Estimated by a model fitted to DFT

- 4H-SiC [P63mc], substitutional N on the Si site in the first coordination shell of one S atom in place of a host C atom: estimated HSE06 pair binding energy (N_Si(+1) + S_C(+2) → N_Si–S_C(+3)) -0.47 eV